## interface between Pt3Hf and Al2O3, with 7 O/nm² at the interface
ML-DFT-r2SCAN results
remark: a learned potential made the glass; this method failed a lab check
metal gate effective work function: 5.77 eV

## crystalline Ta3MoN4 on amorphous HfO2
ML-DFT-r2SCAN results
remark: a learned potential made the glass; this method failed a lab check
metal gate effective work function: 4.76 eV

## interface between crystalline Bi3NbC4 and ZrO2
ML-DFT-r2SCAN results
remark: a learned potential made the glass; this method failed a lab check
metal gate effective work function: 4.12 eV

## interface between Si3Zr and ZrO2
ML-DFT-r2SCAN results
remark: a learned potential made the glass; this method failed a lab check
metal gate effective work function: 3.89 eV

## largely disordered MgW on amorphous HfO2
ML-DFT-r2SCAN results
remark: a learned potential made the glass; this method failed a lab check
metal gate effective work function: 3.47 eV

## interface between RuW and SiO2
ML-DFT-r2SCAN results
remark: a learned potential made the glass; this method failed a lab check
metal gate effective work function: 4.19 eV

## Nb3Be on amorphous Al2O3
ML-DFT-r2SCAN results
remark: a learned potential made the glass; this method failed a lab check
metal gate effective work function: 3.89 eV

## interface between Ni3Zr and HfO2
ML-DFT-r2SCAN results
remark: a learned potential made the glass; this method failed a lab check
metal gate effective work function: 3.91 eV

## crystalline V3NbC4 on amorphous Al2O3
ML-DFT-r2SCAN results
remark: a learned potential made the glass; this method failed a lab check
metal gate effective work function: 4.27 eV

## interface between largely disordered Os3Ti and HfO2
ML-DFT-r2SCAN results
remark: a learned potential made the glass; this method failed a lab check
metal gate effective work function: 4.26 eV

## IrLa on amorphous Al2O3
ML-DFT-r2SCAN results
remark: a learned potential made the glass; this method failed a lab check
metal gate effective work function: 3.37 eV

## interface between largely disordered PbRe and ZrO2, with 7 O/nm² at the interface
ML-DFT-r2SCAN results
remark: a learned potential made the glass; this method failed a lab check
metal gate effective work function: 4.65 eV

## interface between CuAl and ZrO2
ML-DFT-r2SCAN results
remark: a learned potential made the glass; this method failed a lab check
metal gate effective work function: 3.73 eV

## crystalline Zr3ScC4 on amorphous SiO2
ML-DFT-r2SCAN results
remark: a learned potential made the glass; this method failed a lab check
metal gate effective work function: 3.59 eV

## interface between largely disordered Au3Lu and Al2O3, with 4.5 O/nm² at the interface
ML-DFT-r2SCAN results
remark: a learned potential made the glass; this method failed a lab check
metal gate effective work function: 4.95 eV

## interface between crystalline Mo3VC4 and HfO2
ML-DFT-r2SCAN results
remark: a learned potential made the glass; this method failed a lab check
metal gate effective work function: 4.41 eV

## AuOs on amorphous ZrO2
ML-DFT-r2SCAN results
remark: a learned potential made the glass; this method failed a lab check
metal gate effective work function: 4.62 eV

## crystalline TaZr on amorphous ZrO2 with 4.5 O/nm² between them
ML-DFT-r2SCAN results
remark: a learned potential made the glass; this method failed a lab check
metal gate effective work function: 3.63 eV

## interface between crystalline AlC and HfO2, with 4.5 O/nm² at the interface
ML-DFT-r2SCAN results
remark: a learned potential made the glass; this method failed a lab check
metal gate effective work function: 3.70 eV

## interface between Fe3Mo and SiO2
ML-DFT-r2SCAN results
remark: a learned potential made the glass; this method failed a lab check
metal gate effective work function: 4.18 eV

## interface between Zr3Pt and SiO2
ML-DFT-r2SCAN results
remark: a learned potential made the glass; this method failed a lab check
metal gate effective work function: 3.63 eV

## interface between crystalline Ti3MnN4 and SiO2
ML-DFT-r2SCAN results
remark: a learned potential made the glass; this method failed a lab check
metal gate effective work function: 3.67 eV

## interface between Pb3Be and ZrO2
ML-DFT-r2SCAN results
remark: a learned potential made the glass; this method failed a lab check
metal gate effective work function: 3.90 eV

## interface between crystalline TaWN2 and SiO2
ML-DFT-r2SCAN results
remark: a learned potential made the glass; this method failed a lab check
metal gate effective work function: 4.77 eV

## interface between TiPb and Al2O3
ML-DFT-r2SCAN results
remark: a learned potential made the glass; this method failed a lab check
metal gate effective work function: 4.08 eV

## interface between Mo3Pb and HfO2
ML-DFT-r2SCAN results
remark: a learned potential made the glass; this method failed a lab check
metal gate effective work function: 4.11 eV

## interface between HfSn and HfO2
ML-DFT-r2SCAN results
remark: a learned potential made the glass; this method failed a lab check
metal gate effective work function: 3.62 eV

## interface between Nb3Pb and HfO2
ML-DFT-r2SCAN results
remark: a learned potential made the glass; this method failed a lab check
metal gate effective work function: 4.01 eV

## interface between crystalline PtTiC2 and HfO2
ML-DFT-r2SCAN results
remark: a learned potential made the glass; this method failed a lab check
metal gate effective work function: 4.64 eV

## interface between IrTl and Al2O3
ML-DFT-r2SCAN results
remark: a learned potential made the glass; this method failed a lab check
metal gate effective work function: 3.97 eV

## interface between Mo3Lu and ZrO2, with 4.5 O/nm² at the interface
ML-DFT-r2SCAN results
remark: a learned potential made the glass; this method failed a lab check
metal gate effective work function: 3.71 eV

## crystalline TaZrN2 on amorphous HfSiO4 with 4.5 O/nm² between them
ML-DFT-r2SCAN results
remark: a learned potential made the glass; this method failed a lab check
metal gate effective work function: 4.64 eV